CuHgCdAlTe₄ in I4̄, No. 82 was studied in ML-r2SCAN+rVV10 shifted to the HSE06 gap, where its real part of the refractive index at 589 nm with the electric field perpendicular to c equals 3.46. manganese metavanadate (MnV₂O₆) in P3̄1m, No. 162 was studied in ML-r2SCAN+U shifted to the HSE06 gap, where its real part of the refractive index at 589 nm with the electric field perpendicular to c equals 4.11. KSmO₂ in R3̄m, No. 166 was studied in ML-r2SCAN shifted to the HSE06 gap, where its real part of the refractive index at 589 nm with the electric field perpendicular to c equals 1.89. Within ML-r2SCAN shifted to the HSE06 gap, ordered Rb₁.₅K₀.₅SeO₃ in P3̄m1, No. 164 is found to have a real part of the refractive index at 589 nm with the electric field perpendicular to c of 1.69. Within ML-r2SCAN+rVV10 shifted to the HSE06 gap, promethium chloride (PmCl₃) in P6₃/m, No. 176 is found to have a real part of the refractive index at 589 nm with the electric field perpendicular to c of 1.95. Within ML-r2SCAN shifted to the HSE06 gap, RbTeOF₃ in P4₂/n, No. 86 is found to have a real part of the refractive index at 589 nm with the electric field perpendicular to c of 1.67. Within ML-r2SCAN shifted to the HSE06 gap, Ca8U4O17 in I4mm is found to have a real part of the refractive index at 589 nm with the electric field perpendicular to c of 2.01. ZnBe₄Se₅ in I4̄, No. 82 was studied in ML-r2SCAN+rVV10 shifted to the HSE06 gap, where its real part of the refractive index at 589 nm with the electric field perpendicular to c equals 2.46. Within ML-r2SCAN shifted to the HSE06 gap, AlCu₂BiO₄ in P3̄m1, No. 164 is found to have a real part of the refractive index at 589 nm with the electric field perpendicular to c of 2.70. Within ML-r2SCAN shifted to the HSE06 gap, Rb₂GeSi₃O₉ in P6₃/m, No. 176 is found to have a real part of the refractive index at 589 nm with the electric field perpendicular to c of 1.63. LaAgNb₂O₇ in I4̄m2, No. 119 was studied in ML-r2SCAN shifted to the HSE06 gap, where its real part of the refractive index at 589 nm with the electric field perpendicular to c equals 2.15. CsNa₂CeBr₆ in R3, No. 146 was studied in ML-r2SCAN+U shifted to the HSE06 gap, where its real part of the refractive index at 589 nm with the electric field perpendicular to c equals 1.64. Mn3TiO8 in P3m1 was studied in ML-r2SCAN+U shifted to the HSE06 gap, where its real part of the refractive index at 589 nm with the electric field perpendicular to c equals 2.68. Within ML-r2SCAN+rVV10 shifted to the HSE06 gap, AuGaS₂ in P6₃/m, No. 176 is found to have a real part of the refractive index at 589 nm with the electric field perpendicular to c of 2.59. Rb₂US₄ in I4/mmm, No. 139 was studied in ML-r2SCAN+rVV10 shifted to the HSE06 gap, where its real part of the refractive index at 589 nm with the electric field perpendicular to c equals 2.67. Within ML-r2SCAN shifted to the HSE06 gap, FrSb₄F₁₃ in I4̄, No. 82 is found to have a real part of the refractive index at 589 nm with the electric field perpendicular to c of 1.67.